Output of a DFT surrogate for materials that may not exist (not first-principles results):

formula; symmetry; method; ε(0)
In3SbTeSe2; Cm; ML-r²SCAN and r²SCAN+rVV10; 12.9
langbeinite-type Rb2Ca2Be3F12; -; ML-r2SCAN; 6.43